Sc4PdGa3 (space group Pmm2)
functional: ML-DFT-r2SCAN
ωp: 3.08 eV

Ca6Zn3Al (space group P2_1/m), (10-2)-oriented surface
functional: ML-DFT-r2SCAN
WF: 2.89 eV

KTaO3/LaAl0.75In0.25O3 on KTaO3(001)
functional: an ML model of a dielectric-dependent hybrid + spin-orbit coupling
remark: this method failed a lab check
conduction band offset of the second layer with respect to the first layer: 2.52 eV

Ru(0001) on Sc-ended ScB2(11−21) (aluminium diboride structure)
functional: ML-r2SCAN+rVV10
remark: this method failed a lab check
work of separation: 3.25 J m-2